Crystal  Symmetry  Functional  Debye characteristic temperature [K]
MgFe$_4$Ga  P$\bar{1}$, #2  ML-DFT (r2SCAN)  420
BaMnTeO$_6$  P312, #149  ML-r2SCAN+U  407
CoIrO$_4$  Cmmm, #65  ML-r2SCAN+U  492
AlZrIn2  P4/mmm  ML-DFT (r2SCAN)  313